Surrogate-model predictions

{"compound": "LiOH(001) on top of cubic ZnS(100)", "method": "estimated r2SCAN+rVV10", "work of separation [J/m²]": 0.38}
{"compound": "MgSc2S4(100) on top of Si3Ge(110) [diamond structure (100)]", "method": "estimated r2SCAN+rVV10", "work of separation [J/m²]": 1.45}
{"compound": "Pa-3 PdSb2(100) on Fd-3m TiW(100) [bcc (100)]", "method": "estimated r2SCAN+rVV10", "work of separation [J/m²]": 2.89}
{"compound": "Cu3Au(111) on In2O3(01−12) (corundum structure)", "method": "estimated r2SCAN+rVV10", "remark": "this method failed a lab check: a work of adhesion's change between two substrates", "work of separation [J/m²]": 1.58}
{"compound": "AuSn(10-11) on top of LaRh(010)", "method": "estimated r2SCAN+rVV10", "work of separation [J/m²]": 2.25}
{"compound": "K(110) on top of Bi2Ru2O7(110)", "method": "estimated r2SCAN+rVV10", "work of separation [J/m²]": 1.54}
{"compound": "Fm-3m NbN(100) on P4/mmm TiAl(001)", "method": "estimated r2SCAN+rVV10", "work of separation [J/m²]": 3.78}
{"compound": "Lu2WO6(001) on top of In2O3(110)", "method": "estimated r2SCAN+rVV10", "work of separation [J/m²]": 2.58}
{"compound": "TmNiSb(110) on top of BaZrO3(110)", "method": "estimated r2SCAN+rVV10", "work of separation [J/m²]": 1.84}
{"compound": "Zn2SnO4(001) [spinel (100)] on top of PtGeSe(010)", "method": "estimated r2SCAN+rVV10", "work of separation [J/m²]": 0.83}
{"compound": "Cr2O3(10-11) on top of KCl(100)", "method": "estimated r2SCAN+rVV10", "work of separation [J/m²]": 0.51}
{"compound": "I4/mmm MoSi2(110) on R3m InSe(0001)", "method": "estimated r2SCAN+rVV10", "remark": "this method failed a lab check: work of separation", "work of separation [J/m²]": 0.63}
{"compound": "6H SiC(0001)B on top of NiCl2(0001)", "method": "estimated r2SCAN+rVV10", "work of separation [J/m²]": 0.47}
{"compound": "Ta2B(001) on top of LiH(100)", "method": "estimated r2SCAN+rVV10", "remark": "this method failed a lab check: work of separation", "work of separation [J/m²]": 1.55}
{"compound": "Pt3Ge(112) on top of ScSe(100)", "method": "estimated r2SCAN+rVV10", "work of separation [J/m²]": 2.43}
{"compound": "Hf5Ge3(10-10) on top of Pd7Se2(001)", "method": "estimated r2SCAN+rVV10", "work of separation [J/m²]": 4.15}
{"compound": "LuMg(100) on top of SiSe2(010)", "method": "estimated r2SCAN+rVV10", "remark": "this method failed a lab check: work of separation", "work of separation [J/m²]": 2.79}
{"compound": "R-3m CaCN2(01-12) on P-3m1 MgI2(0001)", "method": "estimated r2SCAN+rVV10", "work of separation [J/m²]": 0.26}
{"compound": "Cu3Al(021) on top of Ir2Si(001)", "method": "estimated r2SCAN+rVV10", "work of separation [J/m²]": 4.1}
{"compound": "Ag2F(01-11) on top of Pd20Te7(01-12)", "method": "estimated r2SCAN+rVV10", "work of separation [J/m²]": 1.55}
{"compound": "P42/mnm RuO2(100) on Pna21 BeSiN2(010)", "method": "estimated r2SCAN+rVV10", "remark": "this method failed a lab check: work of separation", "work of separation [J/m²]": 1.99}
{"compound": "AuSn4(110) on top of LaPt2(111)", "method": "estimated r2SCAN+rVV10", "work of separation [J/m²]": 2.39}
{"compound": "Er(10-10) on top of TiAlN2(001) [rock salt (100)]", "method": "estimated r2SCAN+rVV10", "work of separation [J/m²]": 2.66}
{"compound": "YGa2(10-11) on top of Os(0001)", "method": "estimated r2SCAN+rVV10", "work of separation [J/m²]": 3.52}
{"compound": "Fd-3m HfW2(111) on Fm-3m HfB12(111)", "method": "estimated r2SCAN+rVV10", "work of separation [J/m²]": 8.33}
{"compound": "PtCoO2(0001) on top of Hf3AlN(001)", "method": "estimated r2SCAN+rVV10", "work of separation [J/m²]": 6.28}
{"compound": "Ni3Sn4(20-1) on top of K2PtS2(011)", "method": "estimated r2SCAN+rVV10", "remark": "this method failed a lab check: work of separation", "work of separation [J/m²]": 0.66}
{"compound": "Ni3Se2(10-11) on top of ZrSe3(001)", "method": "estimated r2SCAN+rVV10", "remark": "this method failed a lab check: work of separation", "work of separation [J/m²]": 0.38}
{"compound": "NbAs2(20-1) on top of CaHBr(001)", "method": "estimated r2SCAN+rVV10", "remark": "this method failed a lab check: work of separation", "work of separation [J/m²]": 0.25}
{"compound": "TiRe(110) on top of LaNi2(100)", "method": "estimated r2SCAN+rVV10", "work of separation [J/m²]": 3.79}
{"compound": "Pm-3m Sc3InN(110) on Pm-3m RbCaF3(110)", "method": "estimated r2SCAN+rVV10", "remark": "this method failed a lab check: work of separation", "work of separation [J/m²]": 1.2}
{"compound": "Pnma Sb2S3(100) on P42/mnm ZnF2(100)", "method": "estimated r2SCAN+rVV10", "work of separation [J/m²]": 0.32}